{"formula": "NiAl (110)/VC (110) (rock salt structure)", "xc": "ML-r2SCAN+rVV10", "remark": "this method failed a lab check", "work of separation [J/m²]": 3.85}